| Compound | Symmetry | System | Theory | Remark | Result |
|---|---|---|---|---|---|
| a-Si24.3La8.4Al2.5O64.9 | - | - | ML-DFT-r2SCAN | a learned potential made the glass | formation energy E_f -3.13 eV/atom |
| junction between In0.3125Ga0.6875As0.5P0.5 and ZnSe, (110) orientation, at the in-plane lattice constant of GaAs | - | - | ML-HSE06 + spin-orbit coupling | this method failed a lab check | conduction-band offset (ZnSe minus In0.3125Ga0.6875As0.5P0.5) 0.07 eV |
| orthorhombic ordered Hg0.5Cd0.5S | Pna2_1 | fluorine-on-sulfur substitution | ML-DFT-HSE06 | further charges may be stable | (1+/0) level relative to the valence band maximum 1.33 eV |
| Ge (001) with a RhGe overlayer | - | - | ML-DFT-r2SCAN | - | interface energy E_int 0.99 J/m2 |
| V (110) (Im-3m)/ScSe (100) (Fm-3m) interface, lattice match 2 | - | - | ML-r2SCAN+rVV10 | this method failed a lab check | separation work 2.37 J/m2 |
| Rh (001)/LaInO3 (010) stack | - | - | ML-r2SCAN+rVV10 with HSE06 band edges | - | Schottky barrier height for electrons 2.07 eV |
| hexagonal CaGa2As2 | P6_3/mmc | - | ML-DFT-r2SCAN | - | optical dielectric constant 12.1 |
| tetragonal ordered CSe0.25S0.75 | P-4m2 | - | ML-DFT-HSE06 | - | predicted bandgap energy 1.95 eV |
| (110)-oriented orthorhombic Zr4C surface | Cmce | - | ML-r2SCAN+rVV10 | - | vacuum work function 3.52 eV |
| Ca2PbS4 | Cmcm | (112) surface | ML-r2SCAN+rVV10 | - | VBM depth below vacuum 5.51 eV |
| Al | Fm-3m | dilute Cr solute | ML-DFT-r2SCAN | - | solution enthalpy referenced to the pure solute element -0.38 eV |
| orthorhombic La6MgNi6As6 | Pmmn | - | ML-r2SCAN+rVV10 | - | formation enthalpy -1.08 eV/atom |
| CaPd2Bi | Pmmn | - | ML-DFT-PBEsol | - | bulk modulus B 72 GPa |
| amorphous Ge15Sb10Se75 | - | - | ML-r2SCAN+rVV10 | a learned potential made the glass | modulus of elasticity 14.5 GPa |
| orthorhombic CsMgPdF5 | Imma | - | ML-DFT-r2SCAN | - | predicted bandgap energy 1.18 eV |
| hexagonal Ta4CP2 | P-62m | C and P on each other's sites, charge: 0 | ML-DFT-r2SCAN | - | antisite pair formation energy (nearby sites) 3.00 eV |
| (001)-oriented tetragonal NbV surface | P-4n2 | - | ML-DFT-r2SCAN | - | vacuum work function 3.82 eV |
| a-Si18.3Al15.1Zr6.4O36.7N23.5 | - | - | ML-r2SCAN+rVV10 | a learned potential made the glass | ρ 3.40 g/cc |
| tetragonal Mg2HgZn2O5 | I-4m2 | - | ML-DFT-r2SCAN | - | average lattice thermal conductivity κL at 300 K without isotope scattering (Boltzmann transport equation, r2SCAN) 7.9 W/mK |
| (100)-oriented orthorhombic MgSc2O4 surface | Pnma | - | ML-r2SCAN+rVV10 | - | VBM depth below vacuum 5.75 eV |
| (11-2)-oriented monoclinic Au4Mn3Ga2Te9 surface | C2 | - | ML-DFT-r2SCAN | - | vacuum work function 5.20 eV |
| triclinic ZrNbP6Pt2Au2 | P-1 | - | ML-r2SCAN+rVV10 | - | predicted bandgap energy 0.00 eV |
| tetragonal TlO | I4/mmm | oxygen monovacancy, at the chemical potential limit most favorable to the defect | ML-r2SCAN with HSE06 band edges | further charges may be stable | midgap formation energy 0.05 eV |
| rhombohedral CaSn3S4 | R3 | - | ML-r2SCAN+rVV10 | - | electron band mass 0.52 m_0 |